Predictions of a model fitted to DFT for real and hypothetical materials

Pb3SrBr8 (lead strontium bromide) (space group R-3m) by ML-HSE06 -> estimated bandgap 3.62 eV
Tm2MgTe4 (thulium magnesium telluride) (space group C2/c) by ML-HSE06 (remark: 4f levels left out) -> estimated bandgap 1.59 eV
Cu3TeS (space group P21/m) by ML-HSE06 -> estimated bandgap 0.00 eV
AuMgO3 (space group C2/m) by ML-HSE06 -> estimated bandgap 2.05 eV
BaMg15Cd8Te8Se16 (space group P1) by ML-HSEsol -> estimated bandgap 2.53 eV
TaPtAl intermetallic (space group F-43m) by ML-GW (G₀W₀@r²SCAN) -> estimated bandgap 0.96 eV
sodium scandium tetrafluoride (NaScF4) (space group I41/a) by ML-HSE06 -> estimated bandgap 9.04 eV
Ba4Mg12Be3O19 (space group P21) by ML-HSE06 -> estimated bandgap 5.17 eV
SrBe3F8 (strontium beryllium fluoride) (space group Cm) by ML-HSE06 -> estimated bandgap 9.74 eV
BiAlIr2S6 (bismuth aluminum iridium sulfide) (space group P21/m) by ML-HSE06 -> estimated bandgap 1.65 eV
Cs3AlS3 (cesium aluminum sulfide) (space group P21/c) by ML-HSE06 -> estimated bandgap 3.98 eV
NaLa5Se8 (sodium lanthanum selenide) (space group I-4) by ML-HSE06 -> estimated bandgap 2.42 eV
SrBiO(PO4) (space group P-1) by ML-GW (G₀W₀@r²SCAN) -> estimated bandgap 5.95 eV
Y3RhAg (space group C2/m) by ML-HSE06 -> estimated bandgap 0.00 eV
Al8SnIr7O28 (aluminum tin iridium oxide) (space group P1) by ML-HSE06 -> estimated bandgap 0.65 eV
Y7In3O2 (space group Cmmm) by ML-HSE06 -> estimated bandgap 0.00 eV